Learned estimates of DFT results (not calculations).

| formula | symmetry | case | method | surface energy [J/m2] |
|---|---|---|---|---|
| Ca2AuZn | No. 11 | (100) surface | ML-r2SCAN meta-GGA | 0.6 |
| BeCdSi2As4 | No. 14 | (001) surface | ML-r2SCAN meta-GGA | 0.7 |
| Tb2NiP | Cmcm | (101) surface | ML-r2SCAN meta-GGA | 1.1 |
| ErZrN2 | R-3m | (11-20) surface | ML-r2SCAN meta-GGA | 2.0 |